Estimates from a network trained on simulations for known or invented materials.

ML-r²SCAN gives Cs3K5H8 [C2/c] (at 300 K) a lattice contribution to thermal conductivity in the isotopically pure limit of 1.2 W/mK.

ML-r²SCAN predicts that B2TeS2 [I41md] (at 300 K) has a lattice contribution to thermal conductivity in the isotopically pure limit of 15 W/mK.

ML-r²SCAN predicts that triclinic Ac3CaInSe8Sn [P-1, triclinic] has a mean κ_lat at 300 K with no phonon–isotope scattering (r2SCAN phonon BTE) of 0.7 W/mK.

ML-r²SCAN predicts that triclinic Na2S4SnZn [P-1, triclinic] (temperature: 300) has a mean κ_lat at 300 K with no phonon–isotope scattering (r2SCAN phonon BTE) of 1.0 W/mK.

ML-r²SCAN gives BeCdSi2As4 [I-4] a mean κ_lat at 300 K with no phonon–isotope scattering (r2SCAN phonon BTE) of 17 W/mK.

ML-r²SCAN gives orthorhombic AuNa2Sb [Cmcm, orthorhombic] (T = 300 K) a lattice contribution to thermal conductivity in the isotopically pure limit of 0.9 W/mK.

ML-r²SCAN+rVV10 gives Y2Mn2Te5 [P63/mmc] (at 300 K) a lattice contribution to thermal conductivity in the isotopically pure limit of 1.3 W/mK.

ML-r²SCAN+rVV10 gives tetragonal BeP2Zr [I-42d, tetragonal] (temperature: 300) a mean κ_lat at 300 K with no phonon–isotope scattering (r2SCAN phonon BTE) of 16 W/mK.

ML-r²SCAN gives rhombohedral BaInSbTe [R3m, rhombohedral] a mean κ_lat at 300 K with no phonon–isotope scattering (r2SCAN phonon BTE) of 2.3 W/mK.

ML-r²SCAN gives MoP2 [P1] (at 300 K) a lattice contribution to thermal conductivity in the isotopically pure limit of 40 W/mK.

ML-r²SCAN+rVV10 predicts that KAl2GeAs [P63mc] (temperature: 300) has a mean κ_lat at 300 K with no phonon–isotope scattering (r2SCAN phonon BTE) of 7 W/mK.

ML-r²SCAN gives orthorhombic P16Si6SnZn2 [Pnma, orthorhombic] a mean κ_lat at 300 K with no phonon–isotope scattering (r2SCAN phonon BTE) of 7 W/mK.